Machine-learning estimates, not calculations

- alpha-quartz germanium(IV) oxide (space group P3$_1$21), N interstitial paired with P on the Ge site: estimated DFT-HSE06 binding energy (positive if they attract) (P_Ge(+1) + N_i(-1) → P_Ge–N_i(0)) 1.55 eV
- α-Al2O3 (space group R-3c), Li on Al's site next to a vacancy of Al: estimated DFT-HSE06 binding energy (positive if they attract) (Li_Al(0) + v_Al(+1) → Li_Al–v_Al(+1)) 1.42 eV
- h-BN (space group P63/mmc), C on N's site next to P on B's site: ML-estimated DFT-HSE06 binding energy (positive if they attract) (Fermi level at the valence band's top) 1.12 eV
- 3C-carborundum, Ni interstitial paired with Be on the Si site: ML-predicted DFT-HSE06 (remark: shallow levels aren't counted) transition level below conduction band (+1/0) 2.2 eV
- monoclinic hafnium(IV) oxide (space group P2$_1$/c), H interstitial paired with Fe on the Hf site: ML-predicted DFT-HSE06 (remark: shallow levels aren't counted) transition level above valence band (0/-1) 2.86 eV
- MgO (magnesium monoxide) (space group Fm$\bar{3}$m), Co diffusing interstitially, rock-salt, charge state +2: surrogate DFT-HSE06 migration barrier 0.57 eV
- TiO$_2$ (titanium(IV) oxide) (space group I4$_1$/amd), diffusion of O-site Si via O vacancies, anatase, charge state 0: ML-predicted DFT-r2SCAN migration barrier 2.2 eV
- diamond-cubic Ge (space group Fd-3m), As on Ge's site next to I on Ge's site: estimated DFT-HSE06 binding energy (positive if they attract) (As_Ge(+1) + I_Ge(+1) + 2 e⁻ → As_Ge–I_Ge(0)) 0.83 eV
- ZrO$_2$ (zirconium(IV) oxide) (space group P4$_2$/nmc), Ga diffusing interstitially, tetragonal, charge state +3: surrogate DFT-r2SCAN migration barrier 1.99 eV
- GaN (gallium mononitride) (space group P6$_3$mc), Lu diffusing interstitially, wurtzite, charge state +3: ML-DFT-HSE06 migration barrier 1.52 eV
- α-quartz silicon(IV) oxide, Nb on the Si site paired with Mg on the Si site: ML-estimated DFT-HSE06 binding energy (positive if they attract) (Mg_Si(-2) + Nb_Si(0) → Mg_Si–Nb_Si(-2)) 0.35 eV
- α-tin(II) oxide, Te on the O site paired with Te on the O site: estimated DFT-HSE06 (remark: shallow levels aren't counted) transition level above valence band (+1/0) 0.21 eV
- zincblende indium monophosphide (space group F$\bar{4}$3m), H interstitial paired with a Fe interstitial: ML-predicted DFT-HSE06 binding energy (positive if they attract) (Fe_i(0) + H_i(+1) + e⁻ → Fe_i–H_i(0)) 0.7 eV
- HfZrO$_4$ (hafnium zirconate) (space group Pc), Mg on the Hf site paired with In on the Zr site, alloy in an ordered configuration: surrogate DFT-HSE06 binding energy (positive if they attract) (In_Zr(-1) + Mg_Hf(0) → In_Zr–Mg_Hf(-1)) 0.65 eV
- zinc-blende GaAs (space group F-43m), As on Ga's site next to Zr on Ga's site: estimated DFT-HSE06 binding energy (positive if they attract) (between neutral defects) 0.24 eV
- InGaZnO$_4$ (indium gallium zinc oxide) (space group P2/m), O monovacancy paired with Y on the In site, alloy in an ordered configuration: surrogate DFT-HSE06 binding energy (positive if they attract) (Y_In(0) + v_O(+2) → Y_In–v_O(+2)) -0.07 eV